Learned estimates of DFT results for real and hypothetical materials (not calculations).

Crystal, Space group, Case, Theory, Remark, Result
molybdenum(111)/arsenene monolayer, -, -, ML-r²SCAN+rVV10 with HSE06 band edges, this method failed a lab check, Φ_Bn 1.1 eV
"Be3Hf electrode on a-Al2O3, with 4.5 O/nm² at the interface", -, -, ML-r²SCAN, a learned potential made the glass; this method failed a lab check, eWF 3.7 eV
TaTc electrode on a-Al2O3, -, -, ML-r²SCAN, a learned potential made the glass, work of adhesion W_ad for rigid separation 2.6 J/m^2
largely disordered RuZr on amorphous HfO2 with 2 O/nm² between them, -, -, ML-r²SCAN, a learned potential made the glass, work of adhesion W_ad for rigid separation 4.0 J/m^2
cubic titanium, "Im-3m, no. 229", dilute solid solution of lanthanum, ML-r²SCAN, -, ΔH_sol (elemental solute reference) 1.6 eV
non-crystalline Nb0.43B0.34Si0.23O2.045, -, -, ML-r²SCAN, a learned potential made the glass, static relative permittivity ε_r 9
BaSe, P63mc, "Ba migration by the interstitial mechanism, charge: 2, path: the easiest", ML-r²SCAN on a learned potential's paths, -, activation energy for migration 0.6 eV
platinum(111) bonded to lanthanum oxyorthosilicate (100) (X1 oxyorthosilicate type), -, -, ML-r²SCAN+rVV10 with HSE06 band edges, -, Φ_Bn 3.7 eV
CaZnSi2O6, C2/c, N on O's site, ML-HSE06, further charges may be stable, acceptor ionization energy (0/−) 1.8 eV
orthorhombic Ta5Fe2Si2O2(001) surface, "Pmm2, no. 25", -, ML-r²SCAN, -, surface energy γ 1.6 J/m^2
MgMo12In3, P4/mmm, -, ML-r²SCAN, -, plasma frequency 3.4 eV
rhombohedral BeZnSe2, "R3m, no. 160", "Zn diffusing interstitially, ion charge: 2, path: the easiest", ML-r²SCAN+rVV10 on a learned potential's paths, -, activation energy for migration 0.4 eV
orthorhombic germanium monosulfide, "P2_12_12_1, no. 19", -, ML-r²SCAN, -, "Tr(κ_L)/3 of the isotopically pure material at 300 K (BTE, r2SCAN functional) 2.5 W m-1 K-1"
monoclinic MgAlZn22Cu2, "C2/m, no. 12", -, ML-r²SCAN, -, estimated band gap 0.0 eV
non-crystalline Si0.45Y0.39B0.16O1.725, -, -, ML-r²SCAN, a learned potential made the glass, static relative permittivity ε_r 9
Ba3Ac2ReO9, P-3m1, -, ML-HSE06, -, estimated band gap 1.3 eV
triclinic C14H10O2N2Cl2, "P-1, no. 2", -, ML-HSE06, -, estimated band gap 3.3 eV
Sr9Mg3Sc4Sb12, P-6, -, ML-r²SCAN+rVV10, -, formation energy -1.1 eV per atom
a-Fe0.5Zn0.16B0.34, -, -, ML-r²SCAN, a learned potential made the glass, ρ 7.0 g cm⁻³
ErAu2 deposited on SiGe(100), -, -, ML-r²SCAN with HSE06 band edges, this method failed a lab check; 4f levels left out, Φ_Bn 0.4 eV
tetragonal In2AlN3(112) surface, "I-4m2, no. 119", -, ML-r²SCAN+rVV10, -, surface energy γ 2.1 J/m^2
orthorhombic RbNaPdSe2, "Cmc2_1, no. 36", -, ML-r²SCAN+rVV10, -, m_e* 0.7 m_e
Tl(0001) on CeO2(110) (fluorite structure), -, -, ML-r²SCAN+rVV10, this method failed a lab check, interfacial work of separation 0.9 J/m^2
orthorhombic Rb5Au3O2, "Pbam, no. 55", -, ML-r²SCAN+rVV10, -, K_0 25 GPa